ML estimates

1. H14C14SeN4O5 (space group C2/m): ML-r2SCAN high-frequency dielectric constant 3.16